Machine-learning estimates, not calculations

## Fd-3m MgCu₂(100)/I4₁md NbP(001) stack
ML-predicted r2SCAN+rVV10 results
work of separation (WoS): 3.6 J/m2

## I-42d AgInSe2(110) on Pnma LaLuO3(100)
ML-predicted r2SCAN+rVV10 results
work of separation (WoS): 1.1 J/m2

## I-42d CdGeAs₂(100)/C2/m Al₂O₃(100) stack
ML-predicted r2SCAN+rVV10 results
work of separation (WoS): 0.3 J/m2

## I4/m Nb₅Te₄(100)/F-43m CdSe(110) stack
ML-predicted r2SCAN+rVV10 results
remark: this method failed a lab check: work of separation
work of separation (WoS): 0.2 J/m2

## Cmcm ZrSi₂(010)/C2/c Cu₆Sn₅(001) stack
ML-predicted r2SCAN+rVV10 results
work of separation (WoS): 2.6 J/m2

## Fm-3m ScS(100) on F-43m SiC(110)
ML-predicted r2SCAN+rVV10 results
remark: this method failed a lab check: work of separation
work of separation (WoS): 1.8 J/m2

## I4/mcm Fe₂B(001)/Pm-3n Mo₃Ge(110) stack
ML-predicted r2SCAN+rVV10 results
work of separation (WoS): 4.9 J/m2

## P4₂/mnm MgH₂(110)/Fm-3m PbTe(110) stack
ML-predicted r2SCAN+rVV10 results
work of separation (WoS): 0.6 J/m2

## I4₁/amd Sn(101)/Pm-3m SrTl(110) stack
ML-predicted r2SCAN+rVV10 results
work of separation (WoS): 1.3 J/m2

## Pnnm FeSe₂(010)/F-43m SiC(100) stack
ML-predicted r2SCAN+rVV10 results
work of separation (WoS): 2.5 J/m2

## P6/mmm NdGa₂(10-11)/Pm-3m MgAu(111) stack
ML-predicted r2SCAN+rVV10 results
work of separation (WoS): 2.1 J/m2

## P6₃/mmc Nb₄AlC₃(0001)/Fm-3m Pt(111) stack
ML-predicted r2SCAN+rVV10 results
work of separation (WoS): 5.8 J/m2

## Si₂N₂O(110) (sinoite type) covered by Cu(001)
ML-predicted r2SCAN+rVV10 results
remark: this method failed its lab check
interfacial cleavage energy: 1.7 J/m2

## I-42m Cu₂WS₄(001)/R-3m NaN₃(01-12) stack
ML-predicted r2SCAN+rVV10 results
work of separation (WoS): 0.3 J/m2

## P6₃mc PbI₂(0001)/Fm-3m NaCl(100) stack
ML-predicted r2SCAN+rVV10 results
work of separation (WoS): 0.2 J/m2

## Fm-3m HfN(100) on Cmcm ScGe(111)
ML-predicted r2SCAN+rVV10 results
work of separation (WoS): 2 J/m2

## P2₁2₁2 Pd₇Se₄(110)/R-3m AgScO₂(0001) stack
ML-predicted r2SCAN+rVV10 results
remark: this method failed a lab check: work of separation
work of separation (WoS): 1.8 J/m2

## Pm-3m BaSnO₃(110)/P-43m Cu₃TaSe₄(110) stack
ML-predicted r2SCAN+rVV10 results
work of separation (WoS): 1 J/m2

## Ca-terminated CaSnO₃(010) (orthorhombic perovskite type) covered by Ir(111)
ML-predicted r2SCAN+rVV10 results
remark: this method failed a lab check: a work of adhesion's change between two substrates
interfacial cleavage energy: 1.2 J/m2

## Im-3m Na(110)/Cmcm ScGe(111) stack
ML-predicted r2SCAN+rVV10 results
work of separation (WoS): 0.9 J/m2

## Cmcm Pd₃S(111)/Pm-3m CsBr(110) stack
ML-predicted r2SCAN+rVV10 results
remark: this method failed a lab check: work of separation
work of separation (WoS): 0.7 J/m2

## Cmcm HfGe₂(001)/C2/m Al₂O₃(100) stack
ML-predicted r2SCAN+rVV10 results
remark: this method failed a lab check: work of separation
work of separation (WoS): 0.5 J/m2

## C2/c LaNbO₄(010)/Pna2₁ ZnGeN₂(010) stack
ML-predicted r2SCAN+rVV10 results
work of separation (WoS): 2 J/m2

## P6₃/mmc Ti(0001)/Fd-3m LaMg₂(111) stack
ML-predicted r2SCAN+rVV10 results
work of separation (WoS): 2.6 J/m2